Estimates for ideal, clean interfaces

Mg(0001) [P6_3/mmc]/Ru(0001) [P6_3/mmc] stack by surrogate r2SCAN+rVV10 -> work of separation W_sep 3 J m⁻²
LaPt2(111) [Fd-3m]/Ti2AlC(0001) [P6_3/mmc] stack by surrogate r2SCAN+rVV10 -> work of separation W_sep 3.4 J m⁻²
NbP(101) [I4_1md]/Ag2BaGeS4(110) [I-42m] stack by surrogate r2SCAN+rVV10 (remark: this method failed a lab check: work of separation) -> work of separation W_sep 1.6 J m⁻²
Cu(001) deposited on Ta2Si(112) (CuAl2 structure) by surrogate r2SCAN+rVV10 (remark: this method has passed no lab check, and failed one on pairs that react) -> work of separation W_sep 3.6 J m⁻²
CaAg(010) [Cmcm]/Ta2C(0001) [P-3m1] stack by surrogate r2SCAN+rVV10 -> work of separation W_sep 2.1 J m⁻²
ScNi2(100) [Fd-3m]/YbIn(100) [Pm-3m] stack by surrogate r2SCAN+rVV10 -> work of separation W_sep 2.7 J m⁻²
Mo(110) on LaInO3(001) (orthorhombic perovskite structure) by surrogate r2SCAN+rVV10 (remark: this method failed a lab check: a work of adhesion's change between two substrates) -> work of separation W_sep 2.6 J m⁻²
Ir3Ge7(110) [Im-3m]/GeO2(110) [P4_2/mnm] stack by surrogate r2SCAN+rVV10 (remark: this method failed a lab check: work of separation) -> work of separation W_sep 1 J m⁻²
Fm-3m Ag(110) on P63/mmc AuSn(10-11) by surrogate r2SCAN+rVV10 -> work of separation W_sep 1.9 J m⁻²
Ti(10-11) [P6_3/mmc]/MgO(100) [Fm-3m] stack by surrogate r2SCAN+rVV10 (remark: this method failed a lab check: work of separation) -> work of separation W_sep 1.6 J m⁻²
Fm-3m RbCl(100) on P42/mnm TiO2(100) by surrogate r2SCAN+rVV10 -> work of separation W_sep 0.3 J m⁻²
RuAl(100) [Pm-3m]/CoGa3(001) [P4_2/mnm] stack by surrogate r2SCAN+rVV10 -> work of separation W_sep 5.2 J m⁻²